ML-r²SCAN+rVV10 with HSE06 band edges predicts that Pna21 ZnCl2(010) on R-3c AlF3(01-12) has a valence band offset E_v(ZnCl2) − E_v(AlF3) of 3.30 eV.
ML-r2SCAN gives Mg5Ti2Be6Ga2Cu5 [P4mm] a modulus of rigidity (G) of 58 GPa.
ML-r2SCAN predicts that Au3C3Cr4Hf2 [P2, #3] has an ω_p of 1.78 eV.
ML-r²SCAN+rVV10 gives amorphous Si49La38Fe13 oxynitride with 45% N (remark: a learned potential made the glass) an E of 102 GPa.
ML-HSE06 gives Ge on Cu's site in BaCu6Ge2S8 [Pbcm] (remark: further charges may be stable) an acceptor ionization energy (0/−1) of 1.38 eV.
ML-HSE06, on the structure from r²SCAN+U gives Sr2WMoO6 [I4/m] an ion-clamped dielectric constant of 6.04.
ML-r2SCAN gives Ge8Se7S [R-3m] a formation energy from the elements of -0.19 eV atom⁻¹.
ML-r²SCAN with HSE06 band edges gives V on Al's site in Ca3Al2Si3O12 [Ia-3d] (remark: further charges may be stable) an acceptor ionization energy (0/−1) of 5.31 eV.
ML-r²SCAN with HSE06's shift gives a-Al2O3-TiO2-SiO2 (38.8 mol% TiO2 and 17.3 mol% SiO2, balance Al2O3) (remark: a learned potential made the glass; this method failed a lab check) an estimated Tauc gap energy E_T of 4.38 eV.
ML-r²SCAN+rVV10 gives Pm-3m ThRh3(100) on P-421m AgYTe2(100), fit 3 (remark: this method failed a lab check) a work of separation (WoS) of 2.51 J/m^2.
ML-r²SCAN+rVV10 predicts that F2I2O6Ti [P1, #1] has a m_h* of 3.3 mₑ.
ML-r²SCAN+rVV10 gives a-P26S17Se30Si27 (remark: a learned potential made the glass) a density of 2.82 g cm⁻³.
ML-r²SCAN+rVV10 gives a MgGeO3 (110) (C2/c)/BiVO4 (010) (C2/c) junction (remark: this method failed a lab check) a work of separation (WoS) of 1.05 J/m^2.
ML-r2SCAN gives the (010) Ca3Ga2NiY3 surface [Cmcm, #63] an E_vac − E_F of 2.68 eV.
ML-r²SCAN+rVV10 predicts that a neutral vacancy on the Ag sublattice in AgNa2Se4V [Fddd, #70] (in the silver-rich limit) has a formation enthalpy of 1.02 eV.
ML-r²SCAN+rVV10 with HSE06 band edges predicts that BiOCl (001) (P4/nmm) deposited on MgAl2O4 (111) (Fd-3m) has a valence band offset E_v(BiOCl) − E_v(MgAl2O4) of -2.26 eV.
ML-r²SCAN+rVV10 predicts that a CaZnF4 (001) (I4_1/a)/BaTe2 (112) (I4/mcm) junction (remark: this method failed a lab check) has a work of separation (WoS) of 0.74 J/m^2.
ML-r2SCAN predicts that a dilute Zn impurity in Ge [P6_3/mmc, #194] has a heat of solution with respect to the pure elemental solute of 0.65 eV.
ML-r²SCAN+rVV10 with HSE06 band edges gives Au (001) on quartz-structured GeO2 (0001) an electron Schottky barrier of 0.61 eV.
ML-HSE06 predicts that Ge3In4 [Cmme, #67] has an estimated E_gap of 0.00 eV.
ML-HSE06 predicts that CaCdO3TeV [P-1, #2] has an estimated E_gap of 1.50 eV.
ML-r2SCAN gives the N_P + P_N antisite pair in Mg2N3P [Cmc2_1, #36] (charge: 0) a formation energy of a close antisite pair of 9.60 eV.
ML-r²SCAN on a learned potential's paths gives Pt migration by the vacancy mechanism in MgZrTi3Pt3 [Cmcm] (path: the easiest) a migration barrier E_m of 1.80 eV.
ML-r²SCAN+rVV10 gives Sr5CaSe6 [C2/m] a modulus of rigidity (G) of 31.6 GPa.
ML-r²SCAN with HSE06 band edges predicts that Ti3Pd5 in contact with AlAs (110) (remark: this method failed a lab check) has an electron Schottky barrier of 0.82 eV.
ML-r2SCAN gives a W3Si/a-HfO2 gate stack (remark: a learned potential made the glass) an unrelaxed work of adhesion of 2.08 J/m^2.
ML-HSE06+SOC predicts that the AlP0.125As0.875/Mg0.125Zn0.875Se heterojunction (substrate: GaAs(001)) (remark: this method failed a lab check) has a valence band offset E_v(AlAs0.875P0.125) − E_v(Zn0.875Mg0.125Se) of 0.52 eV.
ML-r²SCAN with hybrid band edges gives the a-B0.8Ba0.2O1.4/GaN heterojunction (remark: a learned potential made the glass; this method failed a lab check) a conduction-edge offset (barrier for electrons) of 3.34 eV.
ML-r2SCAN predicts that BaCdIn [C2/m, #12] has a room-temperature resistivity of 66 μΩ cm.
ML-HSE06+SOC predicts that the Cd0.75Hg0.25Se/Ga0.3125In0.6875As heterojunction (substrate: GaAs0.5Sb0.5(001)) (remark: this method failed a lab check) has a conduction band offset E_c(In0.6875Ga0.3125As) − E_c(Hg0.25Cd0.75Se) of 0.17 eV.
ML-r2SCAN gives Ag2Hf2Mo3Nb18Ta15 [R-3m, #166] an estimated E_gap of 0.00 eV.
ML-HSE06+SOC gives the Cd0.5Zn0.5Se/Ge0.25Si0.75 heterojunction (substrate: Ge(001)) (remark: this method failed a lab check) a conduction band offset E_c(Si0.75Ge0.25) − E_c(Zn0.5Cd0.5Se) of -0.14 eV.